| formula | space group | case | method | result |
|---|---|---|---|---|
| RbHg₂B₅C₁₁ | No. 58 | at 300 K | ML-DFT-r2SCAN | isochoric heat capacity per unit volume 1.64 MJ/(m³ K) |
| NbCoCr | No. 63 | - | ML-DFT-r2SCAN | K/G 2.29 |